Surrogate-model predictions for materials that may not exist (not calculations).

[ML-r2SCAN+rVV10] LaCoSe3 (Cmcm): compression modulus = 85 GPa
[ML-r2SCAN+rVV10] Rb3TlIn2Te3Se4 (P1): estimated energy band gap = 1.35 eV
[ML-DFT (LDA)] SnLaGe3 (Cmcm), (010) slab: WF = 4.54 eV
[ML-DFT (r2SCAN)] ZnNiHfO4 (Imma) (remark: without LO-TO splitting): maximum zone-center phonon frequency (no LO-TO splitting) = 685 1/cm
[ML-r2SCAN+rVV10] Ra2MgAs2 (Cmc2_1): mh = 0.70 m_e
[ML-r2SCAN with HSE06 band edges] Mg2Y/4H-SiC(000-1) metal-semiconductor junction (remark: this method failed a lab check): n-type Schottky barrier height = 1.68 eV
[ML-r2SCAN+rVV10] ZrSe (P-6m2): G = 82 GPa
[ML-r2SCAN with HSE06's shift] amorphous Ge12S88 (remark: a learned potential made the glass; this method failed a lab check): estimated Tauc gap = 2.45 eV
[ML-r2SCAN+rVV10] a-Ge13Si17Se70 (at.%) (remark: a learned potential made the glass): elastic modulus (E) = 12.4 GPa
[ML-HSE06 + SOC] In0.5Al0.25Ga0.25As/In0.5Al0.125Ga0.375As heterojunction, strained to InP (001) (remark: this method failed a lab check): valence-band edge of the first layer above that of the second layer = -0.07 eV
[ML-DFT (r2SCAN)] Sc4TiC4 (C2/m), Sc–Ti antisite pair, charge: 0: close anti-site pair energy = 0.14 eV
[ML-DFT (r2SCAN)] KGaMo2O8 (C2/c): estimated energy band gap = 4.27 eV
[ML-HSE06 + SOC] Ga0.0625In0.9375P/MgTe0.25Se0.75 heterojunction, strained to InAs (110) (remark: this method failed a lab check): conduction-band edge of the second layer above that of the first layer = 1.08 eV
[ML-DFT (r2SCAN)] V3Se4 (C2/m), (101) slab: WF = 4.89 eV
[ML-DFT (r2SCAN)] Ni2B (I4/mcm): average linear thermal expansion coefficient at 300 K = 10.0 ppm/°C
[ML-DFT-PBEsol] Ta4Zn3 (R-3m): G = 73 GPa